Estimates for ideal, clean interfaces

Within ML-predicted r2SCAN+rVV10, hexagonal Ti2AlC(0001) with a hexagonal HfB2(0001) overlayer is found to have a work of separation of 8.56 J/m2.

Within ML-predicted r2SCAN+rVV10, orthorhombic ZrTe5(010) with a tetragonal Ta2Ni(101) overlayer is found to have a work of separation of 2.31 J/m2.

CsCl-type NdCd(110) with a hexagonal Mo2GaC(0001) overlayer was studied in ML-predicted r2SCAN+rVV10, where its work of separation equals 3.32 J/m2.

I-42m Cu2ZnGeS4(110) on Fm-3m Li2Te(110) was studied in ML-predicted r2SCAN+rVV10, where its work of separation equals 0.5 J/m2.

hexagonal Pm(0001) with an α-MoGe2(001) overlayer was studied in ML-predicted r2SCAN+rVV10, where its work of separation equals 3 J/m2.

orthorhombic TiGe2(010) with a trigonal Ni2In3(0001) overlayer was studied in ML-predicted r2SCAN+rVV10, where its work of separation equals 1.94 J/m2.

cubic SnF3(100) with a cubic NiMnSb(110) overlayer was studied in ML-predicted r2SCAN+rVV10 (remark: this method failed a lab check: work of separation), where its work of separation equals 0.75 J/m2.

Within ML-predicted r2SCAN+rVV10, tetragonal Tb2O2Te(101) with an orthorhombic Cs2S3(110) overlayer is found to have a work of separation of 0.53 J/m2.

tetragonal CuBSe2(110) with a C49 ZrSi2(010) overlayer was studied in ML-predicted r2SCAN+rVV10 (remark: this method failed a lab check: work of separation), where its work of separation equals 1.65 J/m2.

Within ML-predicted r2SCAN+rVV10, I-42m Cu2WS4(001) on Pnma Sb2S3(100) is found to have a work of separation of 0.21 J/m2.

Ca(111) on NaF(001) (rock salt structure) was studied in ML-predicted r2SCAN+rVV10 (remark: this method failed a lab check: a work of adhesion's change between two substrates), where its work of separation equals 0.36 J/m2.

Within ML-predicted r2SCAN+rVV10, cubic Mg3NF3(100) with a tetragonal HfO2(101) overlayer is found to have a work of separation of 1.33 J/m2.

Within ML-predicted r2SCAN+rVV10, trigonal TiTe2(0001) with a hexagonal Nb3S4(11-20) overlayer is found to have a work of separation of 0.33 J/m2.

I4/mcm Ta2B(001) on Im-3m Cr(100) was studied in ML-predicted r2SCAN+rVV10, where its work of separation equals 4.21 J/m2.

Within ML-predicted r2SCAN+rVV10, kagome CoSn(20-21) with a cubic ZrMo2(111) overlayer is found to have a work of separation of 4.03 J/m2.

P63/mmc Co(10-10) on Pm-3m ScPd3(100) was studied in ML-predicted r2SCAN+rVV10, where its work of separation equals 3.63 J/m2.